Surrogate-model predictions (not calculations).

1. Zr₅Zn₃GaRh (P1, #1): ML-r2SCAN bulk modulus K 119 GPa
2. SrIn4Ge2 (Cmmm): ML-PBEsol bulk modulus K 46.1 GPa
3. BaIrF₆ (R3̄m, #166): ML-r2SCAN bulk modulus K 59 GPa
4. Sr₂Li₅Ge₅I₂N₉ (P1̄, #2): ML-r2SCAN bulk modulus K 72 GPa
5. Sc₃₂Si₈B₂₈TeS₇ (P1̄, #2): ML-r2SCAN bulk modulus K 130 GPa
6. Al₄₇PbSi₁₆ (I4/mmm, #139): ML-r2SCAN bulk modulus K 86 GPa
7. RhMo₃O₆ (P2₁/m, #11): ML-r2SCAN bulk modulus K 215 GPa
8. ScZrPd₆ (P4/mmm, #123): ML-r2SCAN bulk modulus K 173 GPa
9. Sr₄Ga₃InO₄(BO₃)₄ (P1̄, #2): ML-r2SCAN+U+rVV10 bulk modulus K 103 GPa
10. Sr₂Ca₁₃ (P1̄, #2): ML-r2SCAN bulk modulus K 16.4 GPa
11. CaBa₃RuO₆ (R3̄c, #167): ML-r2SCAN bulk modulus K 103 GPa
12. Pd₉Au₂Zn (P4/mmm, #123): ML-r2SCAN bulk modulus K 177 GPa
13. AgAlGeTe4 (I-4): ML-r2SCAN bulk modulus K 30.4 GPa
14. Ti₅SiSb₂ (Cmcm, #63): ML-r2SCAN bulk modulus K 126 GPa
15. CaK₂P₂ (R3̄m, #166): ML-r2SCAN bulk modulus K 25.7 GPa
16. Eu₂AsI (R3̄m, #166): ML-r2SCAN+rVV10 bulk modulus K 34.1 GPa
17. Ba₅RhIn (C2/c, #15): ML-r2SCAN bulk modulus K 13.8 GPa
18. Be₇Ge₂Pd₆Pt (Cccm, #66): ML-r2SCAN bulk modulus K 167 GPa
19. Ca₃Pr₄C₂Br₁₀ (C2/m, #12): ML-r2SCAN+rVV10 bulk modulus K 24.9 GPa
20. CaScInTeSe₆ (C2, #5): ML-r2SCAN bulk modulus K 35.0 GPa
21. Sc3MgC2 (P63/mmc): ML-r2SCAN bulk modulus K 77 GPa
22. Hf₂Ca₃Sn₃ (Pmmm, #47): ML-r2SCAN bulk modulus K 59 GPa
23. LaCrO₂ (R3̄m, #166): ML-r2SCAN+U bulk modulus K 118 GPa
24. W₅Ga₃ (P6₃/mmc, #194): ML-r2SCAN bulk modulus K 236 GPa